Estimates, from a fitted model

Bear in mind that Ag9As5Se3S12 has an ML-estimated ε_0 of 13.
The room-temperature ML-estimated static dielectric constant in Fe6SeO12 is 24.7.
Similarly, the ML-estimated static relative permittivity of Cu2Ni3Mo3O14 is 10.0.
The ML-estimated static dielectric constant of Sn0.4SePb0.6 (Fm-3m) has a value of 170.